Formula & Space group & System & Functional & Remark & Result \\
\hline
La$_3$Mn$_2$Sb$_3$O$_{14}$ & R$\bar{3}$m & - & ML-r²SCAN+U & - & estimated band gap 1.52 eV \\
La$_4$Al$_2$C$_3$I$_3$N$_9$ & C222$_1$ & (011) face & ML-r2SCAN & - & ionization potential 5.24 eV \\
Ca$_5$Tm$_{10}$Ge$_3$ & P2/m & - & ML-r2SCAN & - & formation energy -0.31 eV per atom \\
Hg$_2$CdTe$_3$ & P1 & - & ML-G0W0 with spin-orbit coupling & - & estimated band gap 0.42 eV \\
amorphous B59Zr22P19 oxide & - & - & ML-r²SCAN with HSE06's shift & a learned potential made the glass; this method failed a lab check & estimated Tauc gap 5.92 eV \\
amorphous Te52Si29Ca19 oxide & - & - & ML-r²SCAN+rVV10 & a learned potential made the glass & formation energy -2.00 eV/atom \\
Ca3W2O9 & P21/m & - & ML-HSE06 & - & static dielectric constant 38.6 \\
P21/c Ca3WO6(010) on Pnma Sb2S3(101), fit 2 & - & - & ML-r²SCAN+rVV10 with HSE06 band edges & - & valence offset (film less substrate) -2.14 eV \\
P63/mmc Hf2S(10-10) on Pnma YF3(101) & - & - & ML-r²SCAN+rVV10 with HSE06 band edges & this method failed a lab check & electron barrier 2.98 eV \\
SiC (11$\bar{2}$0) (4H type)–Pd (111) interface & - & - & ML-r²SCAN+rVV10 with HSE06 band edges & - & electron barrier 1.77 eV \\
Si$_{25.8}$Al$_9$B$_{2.6}$O$_{50.1}$N$_{12.5}$ glass & - & - & ML-r²SCAN with HSE06's shift & a learned potential made the glass; this method failed a lab check & estimated Tauc gap 5.87 eV \\
Ba$_2$VMoN$_5$ & Cmc2$_1$ & - & ML-r2SCAN & - & hole mass 2.40 m_e \\